Surrogate-model predictions

Calculations on Fm-3m ZrB12(111) on Pnma GdAlO3(110) with surrogate r2SCAN+rVV10 (remark: this method failed a lab check: work of separation) yield an interface separation energy of 2.1 J m-2.
Calculations on α-Ti₃SiC₂(0001) deposited on tetragonal NbPd₃(001) with surrogate r2SCAN+rVV10 yield an interface separation energy of 4.8 J m-2.
Calculations on Pnma NaMgF3(001) on Pnma CaSnO3(001) with surrogate r2SCAN+rVV10 yield an interface separation energy of 2.2 J m-2.
Calculations on cubic Sc₃InN(110) deposited on body-centered cubic Li(110) with surrogate r2SCAN+rVV10 yield an interface separation energy of 1.6 J m-2.
With surrogate r2SCAN+rVV10, we obtain for the Mo₂N(101)–Ir(001) interface (remark: this method has passed no lab check, and failed one on pairs that react) a work of interfacial separation per unit area of 4.6 J m-2.
Calculations on tetragonal Nb₅Se₄(110) deposited on cubic MgAu(100) with surrogate r2SCAN+rVV10 yield an interface separation energy of 1.4 J m-2.
With surrogate r2SCAN+rVV10, we obtain for cubic BaMoO₃(111) deposited on cubic BaSnO₃(100) (remark: this method failed a lab check: work of separation) an interface separation energy of 2.9 J m-2.
With surrogate r2SCAN+rVV10, we obtain for orthorhombic Pt₃Ge₂(100) deposited on cubic SrCl₂(110) (remark: this method failed a lab check: work of separation) an interface separation energy of 0.7 J m-2.
Calculations on hexagonal NbAu₂(112̄0) deposited on hexagonal Hf(101̄1) with surrogate r2SCAN+rVV10 yield an interface separation energy of 4.3 J m-2.
Calculations on B2 TmTl(110) deposited on cubic LaRh₂(111) with surrogate r2SCAN+rVV10 yield an interface separation energy of 2.4 J m-2.
Calculations on pyrochlore Bi₂Ru₂O₇(111) deposited on body-centered cubic Li(110) with surrogate r2SCAN+rVV10 yield an interface separation energy of 3.2 J m-2.
Calculations on tetragonal CrO₂(100) deposited on tetragonal MnF₂(100) with surrogate r2SCAN+rVV10 (remark: this method failed a lab check: work of separation) yield an interface separation energy of 1.2 J m-2.
With surrogate r2SCAN+rVV10, we obtain for Pmmm KAuO2(001) on P21/c Ca3WO6(010) an interface separation energy of 0.3 J m-2.
Calculations on delafossite PtCoO₂(0001) deposited on trigonal SrGeTeO₆(0001) with surrogate r2SCAN+rVV10 (remark: this method failed a lab check: work of separation) yield an interface separation energy of 1 J m-2.
Calculations on cubic V₃Ge(100) deposited on tetragonal Ba₂Nb₅O₉(001) with surrogate r2SCAN+rVV10 yield an interface separation energy of 2.1 J m-2.
With surrogate r2SCAN+rVV10, we obtain for cubic Laves phase NdMg₂(111) deposited on hexagonal Ta₃AlC₂(0001) an interface separation energy of 3.2 J m-2.
Calculations on hexagonal Hf₂S(0001) deposited on cubic TiN(100) with surrogate r2SCAN+rVV10 yield an interface separation energy of 3.2 J m-2.
Calculations on trigonal BiPO₄(101̄0) deposited on tetragonal La₂O₂Te(101) with surrogate r2SCAN+rVV10 yield an interface separation energy of 1 J m-2.
Calculations on orthorhombic BaPd(010) deposited on tetragonal CoPt(101) with surrogate r2SCAN+rVV10 yield an interface separation energy of 2 J m-2.
With surrogate r2SCAN+rVV10, we obtain for P6/mmm TaB2(0001) on Pm-3m TmMg(100) an interface separation energy of 4.3 J m-2.
Calculations on tetragonal Ta₂Si(112) deposited on cubic PdCu₃(111) with surrogate r2SCAN+rVV10 yield an interface separation energy of 3.9 J m-2.
With surrogate r2SCAN+rVV10, we obtain for oP₁₀-CrB₄(001) deposited on monoclinic Nb₆C₅(111̄) an interface separation energy of 3.9 J m-2.
With surrogate r2SCAN+rVV10, we obtain for cubic KZnF₃(110) deposited on cation-ordered rock-salt Li₃NbO₄(110) an interface separation energy of 0.7 J m-2.
Calculations on cubic Ta₃Al₂C(110) deposited on cubic Na₂Se(110) with surrogate r2SCAN+rVV10 (remark: this method failed a lab check: work of separation) yield an interface separation energy of 1.1 J m-2.
With surrogate r2SCAN+rVV10, we obtain for Ta(110) on RuO2(101) (rutile structure) (remark: this method has passed no lab check, and failed one on pairs that react) a work of interfacial separation per unit area of 5.2 J m-2.
With surrogate r2SCAN+rVV10, we obtain for NaCl-type HgPo(110) deposited on orthorhombic Ag₂GeS₃(110) (remark: this method failed a lab check: work of separation) an interface separation energy of 0.7 J m-2.
With surrogate r2SCAN+rVV10, we obtain for tetragonal PdHg(110) deposited on hexagonal Pr(0001) an interface separation energy of 2.4 J m-2.
With surrogate r2SCAN+rVV10, we obtain for Pm-3m ScPd3(110) on Fm-3m ThN(111) an interface separation energy of 3.9 J m-2.
Calculations on cubic Ir(110) deposited on orthorhombic Ag₂GeS₃(100) with surrogate r2SCAN+rVV10 (remark: this method failed a lab check: work of separation) yield an interface separation energy of 2.2 J m-2.
With surrogate r2SCAN+rVV10, we obtain for orthorhombic Ag₃Sn(001) deposited on tetragonal Pt₂Si(101) an interface separation energy of 2.1 J m-2.
With surrogate r2SCAN+rVV10, we obtain for B32 LiGa(111) deposited on orthorhombic V₆Si₅(011) an interface separation energy of 1.7 J m-2.
Calculations on hexagonal Cr₂AlC(0001) deposited on tetragonal Mo₂N(101) with surrogate r2SCAN+rVV10 yield an interface separation energy of 5.3 J m-2.